Machine-learning estimates, not calculations

LaMg2(100) [Fd-3m]/SrPd2(100) [Fd-3m] interface
functional: ML-predicted r2SCAN+rVV10
ideal work of separation: 2.47 J m⁻²

ZrSi2(021) [Cmcm]/TiSi2(010) [Cmcm] interface
functional: ML-predicted r2SCAN+rVV10
ideal work of separation: 2.7 J m⁻²

TiO2(112) [I41/amd]/BaWO4(001) [I41/a] interface
functional: ML-predicted r2SCAN+rVV10
ideal work of separation: 1.07 J m⁻²

BaH2(011) [Pnma]/PdS(110) [P42/m] interface
functional: ML-predicted r2SCAN+rVV10
ideal work of separation: 1.7 J m⁻²

BaTe2(112) [I4/mcm]/CuBr(110) [F-43m] interface
functional: ML-predicted r2SCAN+rVV10
ideal work of separation: 0.64 J m⁻²

YGa2(10-11) [P6/mmm]/ZrTe2(0001) [P-3m1] interface
functional: ML-predicted r2SCAN+rVV10
ideal work of separation: 0.74 J m⁻²

CuRhO2(10-11) [R-3m]/InP(100) [F-43m] interface
functional: ML-predicted r2SCAN+rVV10
ideal work of separation: 2.18 J m⁻²

NiGe(011) [Pnma]/TiAl(001) [P4/mmm] interface
functional: ML-predicted r2SCAN+rVV10
ideal work of separation: 4.08 J m⁻²

Pt(110) [Fm-3m]/MoP(10-11) [P-6m2] interface
functional: ML-predicted r2SCAN+rVV10
ideal work of separation: 4.04 J m⁻²

TiAl(001) [P4/mmm]/Cr5B3(112) [I4/mcm] interface
functional: ML-predicted r2SCAN+rVV10
ideal work of separation: 5.43 J m⁻²

ZrCoBi(110) [F-43m]/LaLuO3(001) [Pnma] interface
functional: ML-predicted r2SCAN+rVV10
ideal work of separation: 2.14 J m⁻²

Be(0001) in contact with MgF2(100) (rutile type)
functional: ML-predicted r2SCAN+rVV10
remark: this method failed a lab check: a work of adhesion's change between two substrates
ideal work of separation: 0.26 J m⁻²